Values estimated by a neural network for known or invented materials

[ML-r²SCAN+U] NbSnO₄ in C2: vibrational Helmholtz energy A_vib at 600 K = -53 meV/atom